Note: every value here is a machine-learned estimate of the named method's result; none was calculated or measured. Some random noise has been added.

The interfacial segregation energy for Ga occupying one Ge site at the junction of Nb₃Ga and Ge (110) (remark: an idealized interface), according to surrogate r2SCAN, is about -0.2 eV.
Density functional theory with surrogate HSE06 puts the binding energy (positive if they attract) (between neutral defects) for a complex of a Ni-on-Ge substitution and a Hf-on-Ge substitution in zinc-blende SiGe (atomically ordered alloy) at 0.79 eV.
Note on a vacancy–titanium defect pair (v_N–Ti_B) in h-BN: pair binding energy (neutral defects, energy released on pairing) with surrogate HSE06 is 3.74 eV.
Based on surrogate r2SCAN, the work of separation (relaxed, with the impurity staying on whichever surface gives the lower energy) for the Au (001)/HfO₂ (111) (baddeleyite structure) junction incorporating 9.2 Al atoms per square nanometre (remark: not checked against measurements) is estimated at 0.83 J m⁻².
The short answer is that the surrogate HSE06 binding energy of the complex for neutral pair from neutral constituents (energy cost of separating the pair) for nickel substituting for silicon neighboring an interstitial aluminum atom in zinc-blende Si$_{0.5}$Ge$_{0.5}$ (ordered alloy structure) is 2.4 eV.
Going by surrogate r2SCAN, the best-site segregation energy (interface minus semiconductor interior) for the Al_i defect at the junction of Ir (fcc) and Ge (001) (remark: an idealized interface) should be about -3.36 eV.
Entry for the Zr₅Ge₃/Si (110) heterointerface hosting a substitutional As atom (remark: an idealized interface): surrogate r2SCAN minimum segregation energy (interface minus semiconductor interior, at the most favourable site) = -1.2 eV.
Surrogate HSE06 puts the pair binding energy (neutral defects, > 0 is attractive) for the (Pd_i + As_O) complex in tetragonal TiSrO3 at 3.34 eV.
This section concerns the Cu interstitial sitting between the amorphous TiZrO₄ film and the Ge (001) surface (remark: an idealized interface; a learned potential made the glass), whose interfacial dopant segregation energy in surrogate r2SCAN is about -1.24 eV.
The short answer is that the surrogate HSE06 Eb (isolated defects minus complex) for neutral defects for vanadium on W's site next to interstitial W in 2H-WS2 (P63/mmc) is 1.26 eV.
Property: dopant segregation energy; system: substitutional Ga at the interface that Si (110) forms with PdGa (relaxed from COD 8103055) (remark: an idealized interface); surrogate r2SCAN value: -1.25 eV.
Question: For S_Ge-Sr_Si in zinc-blende SiGe (long-range-ordered alloy), what is the Eb (> 0 is attractive) for neutral pair from neutral constituents in surrogate HSE06? Answer: 3.14 eV.
With exchange and correlation described by surrogate r2SCAN, the relaxed work of separation (cost per unit area of detaching the film, with the impurity on the more favourable face) for the Cd (0001)/B-terminated NbB₂ (0001) (aluminium diboride type) stack with C impurities at 8.6e14 cm⁻² between the layers (remark: not checked against measurements) is 0.4 J m⁻².
For a system consisting of Co (0001)/CeO₂ (111) (fluorite type) with 7.9e14 H atoms per square centimetre between film and substrate (remark: not checked against measurements), the surrogate r2SCAN film-substrate work of separation (including relaxation, with the impurity remaining on the surface where it is more stable) is 1.3 J m⁻².
